Cmcm TaB(010)/P1̄ Te₃SeO₈(001) by ML-r2SCAN+rVV10 with HSE06 band edges (remark: this method failed a lab check) → Schottky barrier Φ_p 2.3 eV
Sr₂SbF (space group P4/nmm, No. 129) by ML-r2SCAN → negative ratio of transverse to axial strain 0.27